Estimated by a model fitted to DFT

## Ru (10-10) (P6_3/mmc)/ZrO2 (100) (P4_2/nmc) stack
ML-r2SCAN+rVV10 results
remark: this method failed a lab check: work of separation
work of separation: 1.82 J/m²

## Ni3S2 (01-12) (R32)/InS (100) (Pnnm) stack
ML-r2SCAN+rVV10 results
remark: this method failed a lab check: work of separation
work of separation: 0.9 J/m²

## GeTe (110) (Fm-3m)/CuAlSe2 (101) (I-42d) stack
ML-r2SCAN+rVV10 results
work of separation: 0.56 J/m²

## Os (0001)/MgF2 (101) stack
ML-r2SCAN+rVV10 results
remark: this method failed a lab check: a work of adhesion's change between two substrates
work of separation: 0.71 J/m²

## GaGeTe (0001) (R-3m)/BAs (111)B (F-43m) stack
ML-r2SCAN+rVV10 results
work of separation: 0.32 J/m²

## Pd (100) (Fm-3m)/LaCuO2 (01-12) (R-3m) stack
ML-r2SCAN+rVV10 results
remark: this method failed a lab check: work of separation
work of separation: 1.44 J/m²

## Rh (111) (Fm-3m)/YSi2 (10-10) (P6/mmm) stack
ML-r2SCAN+rVV10 results
work of separation: 4.31 J/m²

## GaAs (110) (F-43m)/BaMgF4 (010) (Cmc2_1) stack
ML-r2SCAN+rVV10 results
work of separation: 0.59 J/m²

## Fm-3m NbN(100) on P63/mmc Er(10-10)
ML-r2SCAN+rVV10 results
work of separation: 2.88 J/m²

## LuMg (110) (Pm-3m)/TmNiSb (110) (F-43m) stack
ML-r2SCAN+rVV10 results
remark: this method failed a lab check: work of separation
work of separation: 2.38 J/m²

## V3S (100) (I-42m)/Pd (110) (Fm-3m) stack
ML-r2SCAN+rVV10 results
work of separation: 3.99 J/m²

## ZrSi2 (001) (Cmcm)/Co2Si (001) (Pnma) stack
ML-r2SCAN+rVV10 results
work of separation: 3.67 J/m²

## ZrMo2 (100) (Fd-3m)/ScSe (100) (Fm-3m) stack
ML-r2SCAN+rVV10 results
work of separation: 2.63 J/m²

## Co (10-11) (P6_3/mmc)/Nb3Sn (111) (Pm-3n) stack
ML-r2SCAN+rVV10 results
work of separation: 3.84 J/m²

## P6/mmm SrAg5(10-10) on C2/m TaSb2(10-1)
ML-r2SCAN+rVV10 results
work of separation: 1.64 J/m²

## Li (100) (Im-3m)/TaSi2 (0001) (P6_422) stack
ML-r2SCAN+rVV10 results
work of separation: 1.95 J/m²

## Nb3B4 (001) (Immm)/TiRe (100) (Pm-3m) stack
ML-r2SCAN+rVV10 results
work of separation: 5.36 J/m²

## Pt3Sn (111)/TiB (101) stack
ML-r2SCAN+rVV10 results
remark: this method has passed no lab check, and failed one on pairs that react
work of separation: 3.63 J/m²

## K2O (110) (Fm-3m)/SnSe (111) (Cmcm) stack
ML-r2SCAN+rVV10 results
work of separation: 1.13 J/m²

## Ni (100) (Fm-3m)/Th (111) (Fm-3m) stack
ML-r2SCAN+rVV10 results
work of separation: 4.19 J/m²

## Ti (10-11) (P6_3/mmc)/HgIn (10-14) (R-3m) stack
ML-r2SCAN+rVV10 results
work of separation: 2.67 J/m²

## NiSb (10-11) (P6_3/mmc)/PdTe2 (0001) (P-3m1) stack
ML-r2SCAN+rVV10 results
work of separation: 1.54 J/m²

## KBr (110) (Fm-3m)/ZrO2 (101) (P4_2/nmc) stack
ML-r2SCAN+rVV10 results
work of separation: 0.51 J/m²

## TiO (20-1) (C2/m)/ZrAl3 (001) (I4/mmm) stack
ML-r2SCAN+rVV10 results
work of separation: 2.19 J/m²